Surrogate-model predictions

LaGa₂ (0001)/titanium disilicide (001) (Fddd) interface; ML-predicted r2SCAN+rVV10; work of separation: 2.7 J/m²
ThRh₃ (100)/silver subfluoride (011̄1) interface; ML-predicted r2SCAN+rVV10; work of separation: 2.27 J/m²
Pnma CaTiO3(001) on F-43m AlP(110); ML-predicted r2SCAN+rVV10; work of separation: 1.74 J/m²
zirconium tritelluride (101̄)/hafnium (0001) interface; ML-predicted r2SCAN+rVV10; work of separation: 2.71 J/m²
Im-3m Nb(100) on I4/mcm Ni2B(101); ML-predicted r2SCAN+rVV10; work of separation: 4.94 J/m²
dititanium carbide (100)/Ca₂PI (101̄4) interface; ML-predicted r2SCAN+rVV10 (remark: this method failed a lab check: work of separation); work of separation: 1.03 J/m²
ditantalum boride (001)/lead sulfide (110) interface; ML-predicted r2SCAN+rVV10 (remark: this method failed a lab check: work of separation); work of separation: 2.53 J/m²
tetragonal barium titanate (100)/cadmium fluoride (110) interface; ML-predicted r2SCAN+rVV10; work of separation: 1.42 J/m²
pentamolybdenum trisilicide (100)/mercuric iodide (001) interface; ML-predicted r2SCAN+rVV10 (remark: this method failed a lab check: work of separation); work of separation: 1.48 J/m²
V₃B₂ (100)/calcium chromate (101) interface; ML-predicted r2SCAN+rVV10 (remark: this method failed a lab check: work of separation); work of separation: 3.16 J/m²
Sc(0001) on NbSi2(11−21) (C40 structure); ML-predicted r2SCAN+rVV10 (remark: this method has passed no lab check, and failed one on pairs that react); work of separation: 3.79 J/m²
P63/mmc La(0001) on P-4m2 AlInP2(112) [zincblende (110)]; ML-predicted r2SCAN+rVV10 (remark: this method failed a lab check: work of separation); work of separation: 2.13 J/m²
P6/mmm LaGa2(0001) on Pm-3m ScRh3(111); ML-predicted r2SCAN+rVV10; work of separation: 3.54 J/m²
Fm-3m YSb(100) on Cmcm VB(010); ML-predicted r2SCAN+rVV10; work of separation: 3.25 J/m²
aluminum (100)/Nb₂Se (001) interface; ML-predicted r2SCAN+rVV10; work of separation: 1.32 J/m²
Pnma NaMgF3(010) on I4/mmm Sr3Ti2O7(001); ML-predicted r2SCAN+rVV10; work of separation: 1.97 J/m²